Machine-learning estimates, not calculations

Au substituting for C as a nearest neighbour of substitutional B on the Si site in 4H-SiC was studied in ML-predicted HSE06 (remark: shallow levels aren't counted), where its +1/0 level below the conduction band minimum equals 2.52 eV.
Within ML-DFT-HSE06, vanadium in an interstitial position adjacent to nitrogen-site phosphorus in hexagonal gallium(III) nitride (remark: shallow levels aren't counted) is found to have a (2+/1+) double donor level below the conduction band of 1.12 eV.
Within ML-predicted HSE06, Mo substituting for Ga next to Ga at an interstitial site in beta-Ga2O3 (C2/m) (remark: shallow levels aren't counted) is found to have a distance of the +4/+3 level below the conduction band of 2.43 eV.
The first-neighbour pair formed by As substituting for Zn and Sc on the Zn sublattice in InGaZnO4 (P2/m) (an ordered alloy) was studied in ML-HSE06 (remark: shallow levels aren't counted), where its +3/+2 level below the conduction band minimum equals 1.52 eV.
Within ML-HSE06, Li at a site normally held by Si with Al at a site normally held by Si as its nearest neighbour in β-Si3N4 (P63/m) (remark: shallow levels aren't counted) is found to have a E_C − ε(+1/0) of 5.61 eV.
Ge on Sr's site next to W on Ti's site in tetragonal SrTiO3 was studied in ML-HSE06 (remark: shallow levels aren't counted), where its E_C − ε(+2/+1) equals 0.33 eV.
Cu on La's site next to interstitial vanadium (V, which isn't a vacancy) in hexagonal La2O3 (P-3m1) was studied in ML-estimated HSE06 hybrid DFT (remark: shallow levels aren't counted), where its transition level below conduction band (-1/-2) equals 0.86 eV.
Na on Si's site next to P on Si's site in diamond cubic Si (Fd-3m) was studied in ML-estimated HSE06 (remark: shallow levels aren't counted), where its +1/0 thermodynamic level below the CBM equals 0.96 eV.
Within estimated HSE06, an arsenic atom occupying a zirconium site paired with a missing zirconium atom in m-ZrO2 (remark: shallow levels aren't counted) is found to have a -3/-5 thermodynamic level below the CBM of 1.26 eV.
Within ML-estimated HSE06, a complex of aluminum replacing a gallium atom and substitutional molybdenum on the gallium sublattice in zinc-blende GaAs (remark: shallow levels aren't counted) is found to have a distance of the +2/+1 level below the conduction band of 1.16 eV.
The Be_Zr-W_Hf pair in Hf0.5Zr0.5O2 in hafnia's polar orthorhombic form, with Hf and Zr in alternate (001) planes was studied in ML-predicted HSE06 (remark: shallow levels aren't counted), where its 0/-1 transition level relative to the CBM (downward) equals 2.03 eV.
As replacing a Zn atom next to In replacing a Zn atom in wurtzite ZnO (P63mc) was studied in ML-HSE06 (remark: shallow levels aren't counted), where its transition level below conduction band (+3/+2) equals 1.61 eV.
A complex of an Ag_Ge substitution and a F_O substitution in rutile GeO2 was studied in ML-estimated HSE06 (remark: shallow levels aren't counted), where its +1/0 level below the conduction band minimum equals 3.16 eV.
Within ML-predicted HSE06, the nearest-neighbour configuration of F substituting for O and substitutional Mg on the Sn site in rutile SnO2 (P42/mnm) (remark: shallow levels aren't counted) is found to have a +1/0 transition level relative to the CBM (downward) of 2.21 eV.
The C_Al-Ga_As pair in zinc-blende AlAs was studied in ML-HSE06 (remark: shallow levels aren't counted), where its distance of the 0/-1 level below the conduction band equals 1.1 eV.
S on O's site next to interstitial vanadium (V, which isn't a vacancy) in α-quartz SiO2 (P3221) was studied in surrogate HSE06 (remark: shallow levels aren't counted), where its E_CBM - E(1+/0) equals 2.42 eV.
Within surrogate HSE06, a La atom occupying a Hf site next to P in place of one O atom in monoclinic HfO2 (remark: shallow levels aren't counted) is found to have a ε(+2/0) measured down from the conduction band edge of 3.1 eV.
Within surrogate HSE06, the Li_i-N_i pair in wurtzite AlN (remark: shallow levels aren't counted) is found to have a depth of the 0/-2 level below the CBM of 1.22 eV.